# Approximate values from a learned model for materials that may not exist (not first-principles results)

When F-43m GaSb(111)B on C2/m AlNbO4(001) is calculated with ML-r2SCAN+rVV10 with HSE06 band edges, the Ec(GaSb) - Ec(AlNbO4) is 0.14 eV.
When YV2As2 (P-6) is calculated with ML-r2SCAN, the DOS at EF is 0.416 per eV per atom.
We ran ML-r2SCAN on SrAu4Sn intermetallic (Pmma, no. 51) and found that its ρλ along the worst axis is 26.9 ×10⁻¹⁶ Ω m².
When P63/mmc Tl(10-10) on P42/mnm IrO2(100) is calculated with ML-r2SCAN+rVV10, the shortest interatomic distance across the interface is 2.33 Å.
We ran ML-r2SCAN+rVV10 on BaLaRh intermetallic (R-3m, no. 166) and found that its interband ε2 at 1.5 eV is 14.0.
When Al4V6Zn9Pd12 (P4/mmm) is calculated with ML-r2SCAN, the Debye temperature (ΘD) is 359 K.
When Rb2Mn2MoI2O15 (P-1) is calculated with ML-r2SCAN shifted to the HSE06 gap, the Abbe number is 16.0.
We ran ML-r2SCAN+rVV10 on a neutral bromine monovacancy (V(Br)) in rubidium niobium bromide RbNbBr6 (F-43m, no. 216) and found that its net magnetic moment of the vacancy supercell relative to the pristine supercell is 0.955 Bohr magnetons.
We ran ML-r2SCAN on HfPdAgNi (F-43m) and found that its VLT (10 nm film) is 31.5 %.
We ran ML-r2SCAN+rVV10 on the cesium mercury chloride Cs2HgCl4 (P21212, no. 18) and found that its cohesive energy including spin-orbit coupling is 2.79 eV/atom.
We ran ML-r2SCAN+rVV10 shifted to the HSE06 gap on K1 P2 S7 Sc1 (C2/c, no. 15) and found that its Δn(589 nm) is 0.141.
We ran ML-r2SCAN on C2 Pt3 (Cmce, no. 64) and found that its lowest principal unscreened plasma frequency is 3.05 eV.